ML estimates for known or invented materials.

[ML-r2SCAN with HSE06 band edges] Si(110) contacted by Fe3Si, with Ge segregated at the interface (remark: this method failed a lab check): barrier height Φ_Bn = 0.41 eV
[ML-r2SCAN with HSE06 band edges] CdZnTe2(110) contacted by V3Pd (remark: this method failed a lab check): barrier height Φ_Bn = 0.45 eV
[ML-r2SCAN with HSE06 band edges] CuAl on 4H-SiC(000-1) (remark: this method failed a lab check): barrier height Φ_Bn = 2.50 eV
[ML-r2SCAN with HSE06 band edges] ZnO(10-10) contacted by Mo2C (remark: this method failed a lab check): barrier height Φ_Bn = -0.02 eV
[ML-r2SCAN with HSE06 band edges] Si(001) contacted by Nb3Rh, with Ir segregated at the interface (remark: this method failed a lab check): barrier height Φ_Bn = 0.52 eV
[ML-r2SCAN with HSE06 band edges] TaRh3 on GaAs(001) (remark: this method failed a lab check): barrier height Φ_Bn = 0.62 eV
[ML-r2SCAN with HSE06 band edges] AlSb(001) contacted by RhBi2 (remark: this method failed a lab check): barrier height Φ_Bn = 1.01 eV
[ML-r2SCAN with HSE06 band edges] c-BN(001) contacted by TaB2 (remark: this method failed a lab check): barrier height Φ_Bn = 2.74 eV